Estimates from a network trained on simulations for materials that may not exist (not calculations)

Task: estimate the ML-r2SCAN result for the point defect V_{Ta}^{×} in TaIr3 (Pm-3m, #221) (μ_Ta at the Ta-rich limit).
Answer: formation energy 5.03 eV

Task: estimate the ML-r2SCAN result for the point defect V_{O}^{×} in BaCr3O10 (P2_1/c, #14) (μ_O at the O-rich limit).
Answer: formation energy 1.48 eV

Q: What does ML-r2SCAN+rVV10 give for the point defect V_{Te}^{×} in K2TeSe2 (Cmc2_1, #36) (μ_Te at the Te-rich limit)?
A: The formation energy is 1.16 eV.

Task: estimate the ML-r2SCAN result for a neutral Y vacancy in La5YBi2S8 (P-3m1) (Y-rich).
Answer: formation energy 5.56 eV

Q: What does ML-r2SCAN give for the point defect V_{Ir}^{×} in Mg6Ir2Au (P-3m1, #164) (μ_Ir at the Ir-rich limit)?
A: The formation energy is 1.66 eV.

Q: What does ML-r2SCAN give for the point defect V_{C}^{×} in Nb2CAs (P6_3/mmc, #194) (μ_C at the C-rich limit)?
A: The formation energy is 1.74 eV.

Task: estimate the ML-r2SCAN result for the point defect V_{Se}^{×} in Al7Cu7Si7Bi2Se28S3 (P-1, #2) (μ_Se at the Se-rich limit).
Answer: formation energy 2.21 eV

Q: What does ML-r2SCAN give for the point defect V_{Sr}^{×} in Sr2Zr6Fe2Si2Ni (Cmc2_1, #36) (μ_Sr at the Sr-rich limit)?
A: The formation energy is 2.09 eV.

Task: estimate the ML-r2SCAN result for the point defect V_{O}^{×} in K2BaSb2O7 (I4/mmm, #139) (μ_O at the O-rich limit).
Answer: formation energy 2.85 eV

Task: estimate the ML-r2SCAN result for the point defect V_{In}^{×} in InCu7 (Pbcm, #57) (μ_In at the In-rich limit).
Answer: formation energy 1.12 eV

Q: What does ML-r2SCAN give for the point defect V_{Sc}^{×} in ScPtSn2 (Cmcm, #63) (μ_Sc at the Sc-rich limit)?
A: The formation energy is 1.86 eV.

Task: estimate the ML-r2SCAN+rVV10 result for the point defect V_{Pt}^{×} in BaPtSi (P2_13, #198) (μ_Pt at the Pt-rich limit).
Answer: formation energy 3.43 eV